Rough figures, taken from calculations and perturbed at random

Si-I, pair made of fluorine at an interstitial site and a substitutional tellurium dopant / approximate HSE06 / pairing energy (Fermi level in the middle of the gap, positive means attraction): 0.96 eV
bixbyite Y₂O₃, pair made of germanium incorporated on the yttrium sublattice and calcium incorporated on the yttrium sublattice / approximate HSE06 / pairing energy (Ca_Y (q = 0) + Ge_Y (q = +1) -> (Ca_Y–Ge_Y) (q = +1), positive means attraction): 0.49 eV
zinc-blende SiGe (F-43m), As on Si's site next to interstitial H, an ordered alloy / approximate HSE06 (remark: As_Si–H_i(0) can rearrange into a lower defect; As_Si–H_i can rearrange into a lower defect) / pairing energy (neutral defects, positive means attraction): 1.42 eV
polar orthorhombic HfO₂ (Pca2₁, #29), pair made of magnesium incorporated on the hafnium sublattice and lanthanum incorporated on the hafnium sublattice / approximate HSE06 / (-/3-) charge transition level above the VBM: 1.78 eV
bulk 2H-WS₂ (P6₃/mmc, #194), lithium hopping between interstitial positions, q = +1 / approximate HSE06 / barrier to migration along the (0 0 1) plane: 0.4 eV
rhombohedral LiTaO₃ (R3c, #161), manganese hopping between interstitial positions, q = +3, unpaired electrons: 4 / approximate r2SCAN / barrier to migration along the (0 0 1) plane: 1.73 eV
bixbyite In₂O₃ (Ia-3, #206), pair made of an oxygen vacancy and tin incorporated on the indium sublattice / approximate HSE06 / pairing energy (neutral defects, positive means attraction): -0.08 eV
monoclinic ZrO₂ (P2₁/c, #14), pair made of yttrium incorporated on the zirconium sublattice and hafnium incorporated on the zirconium sublattice / approximate HSE06 / pairing energy (Hf_Zr (q = 0) + Y_Zr (q = -1) -> (Hf_Zr–Y_Zr) (q = -1), positive means attraction): -0.83 eV
HfZrO₄ (Pc, #7), pair made of tantalum incorporated on the hafnium sublattice and magnesium incorporated on the hafnium sublattice, alloy in an ordered configuration / approximate HSE06 (remark: some electrons of Mg_Hf–Ta_Hf(-5) may be the host's own; Mg_Hf–Ta_Hf(-5) may not be converged) / (2-/5-) charge transition level below the CBM: 0.35 eV
InGaZnO4 (P2/m), vacancy of In next to interstitial H, an ordered alloy / approximate HSE06 (remark: v_In–H_i(+2) can rearrange into a lower defect; the host may rearrange around v_In–H_i(+2); the host may rearrange around v_In(0)) / pairing energy (V_In (q = 0) + Hᵢ (q = +1) + h⁺ -> (V_In–Hᵢ) (q = +2), positive means attraction): 2.21 eV
zinc-blende GaAs (F-43m, #216), pair made of a gallium vacancy and silicon incorporated on the arsenic sublattice / approximate HSE06 (remark: Si_As–v_Ga(0) can rearrange into a lower defect; Si_As–v_Ga can rearrange into a lower defect; v_Ga can rearrange into a lower defect) / pairing energy (Si_As (q = -1) + V_Ga (q = 0) + h⁺ -> (Si_As–V_Ga) (q = 0), positive means attraction): 1.66 eV
rock-salt TiC (Fm-3m, #225), vacancy-mediated boron diffusion on the carbon sublattice / approximate r2SCAN / ΔE_m for 3D migration: 2.61 eV
rhombohedral LaAlO₃, pair made of nitrogen incorporated on the oxygen sublattice and calcium incorporated on the lanthanum sublattice / approximate HSE06 (remark: the host may rearrange around Ca_La–N_O(+1)) / (2+/+) charge transition level above the VBM: 1.47 eV
diamond-cubic Ge (Fd-3m, #227), pair made of hydrogen at an interstitial site and a germanium vacancy / approximate HSE06 / (2-/3-) charge transition level above the VBM: 0.11 eV
wurtzite AlN (P63mc), Ge on Al's site next to Ti on Al's site / approximate HSE06 / pairing energy (Ge_Al (q = +1) + Ti_Al (q = +1) -> (Ge_Al–Ti_Al) (q = +2), positive means attraction): -0.92 eV
4H-SiC, pair made of vanadium incorporated on the silicon sublattice and aluminum incorporated on the silicon sublattice / approximate HSE06 / pairing energy (Fermi level at the conduction band minimum, positive means attraction): -0.73 eV
zinc-blende InP (F-43m, #216), pair made of a phosphorus vacancy and sulfur incorporated on the phosphorus sublattice / approximate HSE06 (remark: the host may rearrange around S_P–v_P(0)) / pairing energy (neutral defects, positive means attraction): 1.31 eV
diamond (C), pair made of a substitutional tin dopant and a substitutional sulfur dopant / approximate HSE06 / pairing energy (S_C (q = +1) + Sn_C (q = 0) -> (S_C–Sn_C) (q = +1), positive means attraction): -0.34 eV
θ-Al₂O₃ (C2/m, #12), chromium hopping between interstitial positions, q = +3, unpaired electrons: 3 / approximate HSE06 (remark: r2SCAN's barrier changed by +0.47 eV from the smaller supercell to the larger, so it may not be converged in the cell's size; In r2SCAN a form with the displaced host atom further from the guest, or the host further rearranged, lies up to 0.2 eV below the lowest compact form) / migration energy (E_m) parallel to [0 1 0]: 1.72 eV
wurtzite GaN, pair made of a gallium vacancy and sulfur incorporated on the nitrogen sublattice / approximate HSE06 (remark: S_N–v_Ga can rearrange into a lower defect) / (+/0) charge transition level above the VBM: 1.21 eV
GaSb (F-43m), N migration by the interstitial mechanism, zinc-blende, charge -1 / approximate r2SCAN (remark: r2SCAN's barrier changed by -0.35 eV from the smaller supercell to the larger, so it may not be converged in the cell's size; The final single points moved r2SCAN's barrier by +0.31 eV, so it depends on the k-points, or on which electronic state a run finds) / ΔE_m for 3D migration: 1.17 eV
zinc-blende CdTe (F-43m, #216), tellurium–cadmium divacancy / approximate HSE06 / pairing energy (V_Cd (q = 0) + V_Te (q = +2) -> (V_Cd–V_Te) (q = +2), positive means attraction): 1.06 eV
hexagonal La₂O₃, pair made of hydrogen at an interstitial site and silicon incorporated on the lanthanum sublattice / approximate HSE06 / pairing energy (Si_La (q = +1) + Hᵢ (q = -1) -> (Si_La–Hᵢ) (q = 0), positive means attraction): 0.19 eV
rock-salt TaC (Fm-3m, #225), vacancy-mediated aluminum diffusion on the tantalum sublattice / approximate r2SCAN (remark: The lowest form has the vacancy as far from the guest as the definition allows, so they may repel, and be kept together only by the definition) / ΔE_m for 3D migration: 5.2 eV